formula  symmetry  system  method  remark  result
Ag2CaSnTe4  I-42m  -  ML-DFT-r2SCAN  -  high-frequency dielectric constant ε_∞ (r2SCAN) 8.2
amorphous 61.3Ga2O3–38.7PbO (mol%)  -  -  ML-r²SCAN+rVV10  a learned potential made the glass  E 65 GPa
platinum calcium sulfide Pt2CaS6  #12  -  ML-r²SCAN+rVV10  -  ΔH_f -0.71 eV per atom
film of MgO (100) on BaAgP (10-10)  -  -  ML-r²SCAN+rVV10 with HSE06 band edges  -  valence band offset of MgO with respect to BaAgP -3.18 eV
FeCu3  R3  -  ML-r²SCAN, quasi-harmonic to first order  -  direction-averaged linear expansion coefficient α_L(300 K) computed with the r2SCAN functional 14.8 ppm/K
BaZnSnS4  Fdd2  B on Sn's site, in the growth that favours it most  ML-r²SCAN+rVV10 with HSE06 band edges  further charges may be stable  E_form (E_F at midgap) 0.87 eV
Na2NiInF7  P31m  -  ML-DFT-HSE06  -  high-frequency dielectric constant 2.05
SnAl2Si2O8  #161  O vacancy (V_O) diffusion, ion charge: -2, path: the easiest  ML-r²SCAN on a learned potential's paths  -  E_m 1.01 eV
Ag2TlAsS4  #121  -  ML-r²SCAN, averaged at 300 K, over all directions  -  mean hole effective mass m_h* 0.75 m₀
glassy La-Si-Sr-O-N (cation ratio La:Si:Sr = 53:30:17, N/(N+O) = 0.3)  -  -  ML-DFT-HSE06  a learned potential made the glass  estimated electronic gap counting tail states 3.59 eV
Nd2ZnTiO6  P21/c  (100) surface  ML-DFT-PBEsol  -  surface energy σ 1.26 J m⁻²
PbPdMo3Be12O23  #2  -  ML-DFT-r2SCAN  -  effective mass of holes 13.2 m₀